Compound & Functional & Remark & Formation energy per atom (E_form) [eV/atom] \\
\hline
amorphous aluminum hafnium silicon lutetium oxide (Hf/(Al+Hf+Si+Lu) = 0.23, Si/(Al+Hf+Si+Lu) = 0.14, Lu/(Al+Hf+Si+Lu) = 0.12) & ML-r2SCAN+rVV10 & a learned potential made the glass & -3.37 \\
amorphous Fe83B11Ta6 & ML-r2SCAN & a learned potential made the glass & 0.09 \\
amorphous niobium tantalum aluminum oxide (Ta/(Nb+Ta+Al) = 0.22, Al/(Nb+Ta+Al) = 0.21) & ML-r2SCAN+rVV10 & a learned potential made the glass & -2.94 \\
amorphous Zr34.2Sr3.4O43.7N18.7 & ML-r2SCAN+rVV10 & a learned potential made the glass & -3.01 \\
amorphous Si17Ge6Te59Se18 & ML-r2SCAN+rVV10 & a learned potential made the glass & -0.06 \\
amorphous Ge21Te65Se14 & ML-r2SCAN+rVV10 & a learned potential made the glass & 0.03 \\
amorphous B41Cu19Hf23Ti17 & ML-r2SCAN & a learned potential made the glass & -0.36 \\
Ni-B-Si amorphous alloy (27 at.% B and 6 at.% Si, balance Ni, 2.369 g/cc) & ML-r2SCAN+rVV10 & a learned potential made the glass & -0.03 \\
amorphous zinc tin aluminum oxide (Sn/(Zn+Sn+Al) = 0.18, Al/(Zn+Sn+Al) = 0.09) & ML-r2SCAN+rVV10 & a learned potential made the glass & -1.77 \\
a-La4H (2.102 g/cc) & ML-r2SCAN+rVV10 & a learned potential made the glass & -0.14 \\
a-ZnH (2.262 g/cc) & ML-r2SCAN+rVV10 & a learned potential made the glass & 0.14 \\
a-Se-Ga-Si (27 at.% Ga and 14 at.% Si, balance Se) & ML-r2SCAN+rVV10 & a learned potential made the glass & -0.50 \\
a-SiBON (31.9 at.% Si, 7 at.% B, 34.8 at.% O and 26.3 at.% N) & ML-r2SCAN+rVV10 & a learned potential made the glass & -1.98 \\
Fe-Hf-Ge amorphous alloy (34 at.% Hf and 4 at.% Ge, balance Fe) & ML-r2SCAN & a learned potential made the glass & -0.03 \\
amorphous Mo70B30 oxide & ML-r2SCAN+rVV10 & a learned potential made the glass & -2.29 \\
amorphous Se64P36 oxide & ML-r2SCAN+rVV10 & a learned potential made the glass & -1.48 \\
amorphous Ge12Sb11Se63Pb14 & ML-r2SCAN+rVV10 & a learned potential made the glass & -0.21 \\
amorphous silicon calcium boron oxide (Ca/(Si+Ca+B) = 0.34, B/(Si+Ca+B) = 0.2) & ML-r2SCAN+rVV10 & a learned potential made the glass & -3.05 \\
amorphous gallium zinc silicon oxide (Zn/(Ga+Zn+Si) = 0.34, Si/(Ga+Zn+Si) = 0.22) & ML-r2SCAN+rVV10 & a learned potential made the glass & -2.13 \\
a-BYON (43.4 at.% B, 1.3 at.% Y, 31.5 at.% O and 23.8 at.% N) & ML-r2SCAN+rVV10 & a learned potential made the glass & -1.81 \\
a-SiBYON (23.8 at.% Si, 7.2 at.% B, 6.8 at.% Y, 49.8 at.% O and 12.5 at.% N) & ML-r2SCAN+rVV10 & a learned potential made the glass & -2.63 \\
amorphous Sn17Te83 & ML-r2SCAN+rVV10 & a learned potential made the glass & 0.03 \\
a-O-Si (3 at.% Si, balance O, 3.090 g/cc) & ML-r2SCAN+rVV10 & a learned potential made the glass & -0.33 \\
a-ZrLuSiON (32.1 at.% Zr, 3.4 at.% Lu, 2.3 at.% Si, 39.2 at.% O and 23 at.% N) & ML-r2SCAN+rVV10 & a learned potential made the glass & -2.86 \\